K2MoF6 (I4/mmm); ML-r²SCAN+U+rVV10; predicted band gap 2.1 eV
In₂O₃ (0001) (corundum type) with a V (110) overlayer; ML-r²SCAN+rVV10 with HSE06 band edges; electron barrier -0.7 eV
Mg₂AlF₇ (Pnma, no. 62); ML-DFT (r2SCAN); electron effective mass 0.6 m_e
a-SiO₂/(Ba,P)Ox/a-HfO₂ (Ba:P = 50:50 in the interlayer); ML-DFT (r2SCAN) (remark: a learned potential made the glass; this method failed a lab check; the HfO2 is largely crystalline); threshold shift -0.85 V
2L-InTeI; ML-r²SCAN+rVV10 (remark: this method failed a lab check); work of separation 0.20 J/m²
Y₄Al₂Ge₄RhAu (Pmc2₁, no. 26); ML-DFT (r2SCAN); formation energy -0.9 eV/atom
La₃LuS₆ (R3̄, no. 148); ML-r²SCAN and r²SCAN+rVV10; electronic permittivity 5.3
Cu₂ZnSnS₄ (100) [I4̄] with a TlBiS₂ (0001) [R3̄m] overlayer; ML-r²SCAN+rVV10 with HSE06 band edges; valence offset (film less substrate) 1.2 eV
MgZr on amorphous HfSiO4; ML-DFT (r2SCAN) (remark: a learned potential made the glass); unrelaxed work of separation 1.5 J/m²
Li₁₀PtSi₂O₁₀ (C2/m, no. 12); ML-DFT (r2SCAN); hole mass 8 m_e
amorphous Si85Y10Ta5 oxide; ML-DFT (r2SCAN) (remark: a learned potential made the glass); predicted gap with tail states 4.6 eV
C₁₃H₁₃N₃O₂ (P2₁, no. 4); ML-r²SCAN+rVV10; hole mass 9 m_e
ZnMnAl₄Se₈ (C2, no. 5), silicon-on-selenium substitution (SiSe); ML-r²SCAN+rVV10 with HSE06 band edges (remark: further charges may be stable); transition level above valence band (+1/0) 1.1 eV
amorphous 51.3La₂O₃–19.7P₂O₅–29.1TiO₂ (mol%); ML-DFT (r2SCAN) (remark: a learned potential made the glass); static dielectric constant 19
Ni5Ga3 on Ga2AsSb(110); ML-r²SCAN with HSE06 band edges (remark: this method failed a lab check); electron barrier 0.1 eV
PdRu/amorphous HfSiO₄; ML-DFT (r2SCAN) (remark: a learned potential made the glass); unrelaxed work of separation 0.7 J/m²